Learned estimates of DFT results for materials that may not exist.

| formula | symmetry | case | functional | remark | result |
|---|---|---|---|---|---|
| Nb2MoOs | Fm-3m, cubic | - | ML-r2SCAN meta-GGA | - | αV/3 at 300 K 5.3 ppm/K |
| glassy Hf0.64B0.3Ba0.06O1.79 | - | - | ML-r²SCAN+rVV10 | a learned potential made the glass | ΔE_form -3.41 eV atom⁻¹ |
| glassy Y0.44Si0.31Zr0.25O1.78 | - | - | ML-r²SCAN+rVV10 | a learned potential made the glass | ΔE_form -3.55 eV atom⁻¹ |
| SrSn4RuS6 | I41/amd | (101) surface | ML-r²SCAN+rVV10 | - | IP 4.44 eV |